{"formula": "Mo (110) in contact with SiC (10−10) (4H structure)", "xc": "ML-r²SCAN+rVV10 with HSE06 band edges", "n-type Schottky barrier height [eV]": 1.56}
{"formula": "Pt (111) in contact with CaF2 (111) (fluorite type)", "xc": "ML-r²SCAN+rVV10 with HSE06 band edges", "n-type Schottky barrier height [eV]": 5.01}
{"formula": "Os (0001) in contact with ScPO4 (100) (zircon type)", "xc": "ML-r²SCAN+rVV10 with HSE06 band edges", "n-type Schottky barrier height [eV]": 2.40}
{"formula": "Pb (111) in contact with LaGaO3 (010) (orthorhombic perovskite type)", "xc": "ML-r²SCAN+rVV10 with HSE06 band edges", "n-type Schottky barrier height [eV]": 2.51}